Machine-learning estimates, not calculations

With ML-estimated r²SCAN+rVV10, we obtain for the Fe(110) (Im-3m)/YH₂(111) (Fm-3m) interface a W_sep of 2.49 J m⁻².